Calculated results with some random noise added

Calculations on the Nb_Hf-N_i complex in monoclinic HfO2 with approximate HSE06 (remark: Nb_Hf–N_i can rearrange into a lower defect) yield a E(+4/+3) − E_VBM of 1.56 eV. Calculations on the Sr_Hf-W_Hf complex in HfZrO4 (Pc) (an ordered alloy) with approximate HSE06 (remark: the host may rearrange around Sr_Hf–W_Hf(+2)) yield an energy of the +2/0 transition above the valence band top of 0.8 eV.